Surrogate-model predictions

Pm-3m YMg(100)/Cmc21 K2Se3(110) by ML-predicted r2SCAN+rVV10 (remark: this method failed a lab check: work of separation) → work of separation 3.47 J m-2
Fm-3m PbSe(100)/Pm-3m Na3OCl(110) by ML-predicted r2SCAN+rVV10 → work of separation 0.6 J m-2
R-3m Ba3Nb2O8(0001)/Pnma BeAl2O4(100) by ML-predicted r2SCAN+rVV10 → work of separation 2.1 J m-2
I4/mmm PbF4(001)/R-3 Ba2BiSbO6(01-12) by ML-predicted r2SCAN+rVV10 → work of separation 0.89 J m-2
Pm-3n Nb3Sn(100)/Fm-3m LuN(100) by ML-predicted r2SCAN+rVV10 (remark: this method failed a lab check: work of separation) → work of separation 2.1 J m-2
R-3c InF3(01-12)/Pnma BaI2(001) by ML-predicted r2SCAN+rVV10 → work of separation 0.68 J m-2
Cmcm CsCuO(110)/Immm Na2PtO2(001) by ML-predicted r2SCAN+rVV10 → work of separation 0.38 J m-2
Pm-3m TiRe(110)/P42/mnm RuO2(110) by ML-predicted r2SCAN+rVV10 → work of separation 4.61 J m-2